Machine-learning estimates, not calculations

At the surrogate hybrid DFT (HSE06) level, a pair made of Mn at an interstitial site and a vanadium substitutional on Si in 4H-carborundum (P63mc, No. 186) (remark: shallow levels aren't counted) shows a (0/-) CTL above the VBM of 2.62 eV.

According to ML-estimated hybrid DFT (HSE06), a pair made of an Y substitutional on Ga and a Fe substitutional on Ga in wurtzite gallium mononitride (remark: shallow levels aren't counted) has a (0/-) CTL above the VBM of 2.7 eV.

According to surrogate hybrid DFT (HSE06), migration of the La_Be–V_Be pair in beryllium monoxide (P63mc, No. 186) (wurtzite, -1 charge state) has a migration barrier of 2.61 eV.

At the ML-estimated hybrid DFT (HSE06) level, Mg on Ge's site next to Te on O's site in alpha-quartz GeO2 (P3121) (remark: shallow levels aren't counted) shows a (-/2-) CTL above the VBM of 4.19 eV.

According to ML-hybrid DFT (HSE06), a pair made of the Hf self-interstitial and F at an interstitial site in hafnium zirconate (Pc, No. 7) (compositionally ordered alloy) has a binding energy for F_i^{-} + Hf_i^{-} -> (F_i–Hf_i)^{2-} (> 0 is attractive) of 0.28 eV.

According to ML-estimated hybrid DFT (HSE06), a pair made of a Zn substitutional on Si and a Ca substitutional on Si in zircon-type ZrSiO4 has a binding energy for E_F at the VBM (> 0 is attractive) of 0.37 eV.

At the surrogate hybrid DFT (HSE06) level, As migration by the vacancy mechanism in CaF2 (Fm-3m) (fluorite-type, on Ca's site, paired with a vacancy of Ca, charge +1) shows a migration barrier of 2.21 eV.

According to estimated hybrid DFT (HSE06), a pair made of a P substitutional on O and a Nb substitutional on Zr in monoclinic zirconium(IV) oxide (P21/c, No. 14) has a binding energy for Nb_Zr^{0} + P_O^{-} -> (Nb_Zr–P_O)^{-} (> 0 is attractive) of 0.43 eV.

At the ML-DFT (r2SCAN) level, migration of the Zr_Ga–V_Ga pair in gallium(III) antimonide (F-43m, No. 216) (zinc-blende, +1 charge state) shows a migration barrier of 1.93 eV.

According to ML-hybrid DFT (HSE06), a pair made of F at an interstitial site and the C self-interstitial in diamond (carbon) (remark: shallow levels aren't counted) has a (+/0) CTL above the VBM of 0.2 eV.

At the ML-predicted hybrid DFT (HSE06) level, Al on Ge's site next to Sn on Ge's site in zinc-blende SiGe (F-43m) (an ordered alloy) shows a binding energy for E_F at midgap (> 0 is attractive) of 0 eV.

According to surrogate DFT (r2SCAN), Br hopping between interstitial positions in aluminum(III) oxide (R-3c, No. 167) (corundum, +3 charge state) has a migration barrier of 2.67 eV.

According to ML-predicted hybrid DFT (HSE06), a pair made of Ni at an interstitial site and a Sr substitutional on Hf in monoclinic hafnium(IV) oxide (remark: shallow levels aren't counted) has a (+/0) CTL above the VBM of 1.46 eV.

At the surrogate hybrid DFT (HSE06) level, a pair made of Zn at a substitutional site and Ti at a substitutional site in diamond cubic elemental silicon (Fd-3m, No. 227) shows a binding energy for Ti_Si^{0} + Zn_Si^{2-} -> (Ti_Si–Zn_Si)^{2-} (> 0 is attractive) of 0.3 eV.

At the ML-predicted hybrid DFT (HSE06) level, a pair made of an As vacancy and an As antisite on the Ga site in zinc-blende gallium monoarsenide (remark: shallow levels aren't counted) shows a (2+/+) CTL above the VBM of 0.16 eV.

According to ML-predicted hybrid DFT (HSE06), a pair made of Cu at an interstitial site and a Zn substitutional on Si in sinoite (disilicon dinitride oxide) has a binding energy for Zn_Si^{0} + Cu_i^{+} -> (Zn_Si–Cu_i)^{+} (> 0 is attractive) of 2.2 eV.